# Approximate values from a learned model for possibly hypothetical materials

- yttrium aluminum telluride YAlTe2 (P2_1/m), (011) surface plane: ML-r²SCAN E_vac − E_VBM 4.38 eV
- Fe1 In6 S1 Se3 Te8 Zn2 (Pm): ML-r2SCAN+rVV10 hole mass 3.7 m₀
- H2CrHfO6 (Fm-3m): ML-r2SCAN+U shear modulus μ 68 GPa
- SnS monolayer on a TaSe2 electrode: ML-r2SCAN+rVV10 unrelaxed work of adhesion 0.38 J m⁻²
- interface between a-Al0.5Zr0.5O1.27N0.32 and 4H-SiC: ML-r2SCAN with hybrid band edges (remark: a learned potential made the glass; this method failed a lab check) Ec(Al0.5Zr0.5O1.27N0.32) - Ec(4H-SiC) 0.30 eV
- Ba4 Br5 Sb1 (Immm), (011) surface plane: ML-r²SCAN E_vac − E_VBM 4.04 eV
- F1 Gd1 O3 Se1 (P2_1/m), antisite F on the O sublattice: ML-r2SCAN with HSE06 band edges (remark: further charges may be stable) donor level (+/0) above Ev 2.33 eV
- ZrSe2 monolayer on a Re(10-10) electrode: ML-r2SCAN+rVV10 unrelaxed work of adhesion 1.93 J m⁻²
- tantalum iron boride Ta3Fe5B2 (P4/mbm): ML-r²SCAN (remark: without LO-TO splitting) highest-frequency Γ mode without LO–TO splitting 620 cm^-1
- potassium silver chromium iodide KAgCr2I8 (P2/m): ML-r2SCAN+rVV10 hole mass 1.12 m₀
- Nb(110) on top of Bi2O2Se(112): ML-r2SCAN+rVV10 with HSE06 band edges (remark: this method failed a lab check) n-type barrier height -0.63 eV
- copper zinc sulfide CuZn4S5 (P3m1): ML-r²SCAN heat of formation -0.81 eV atom⁻¹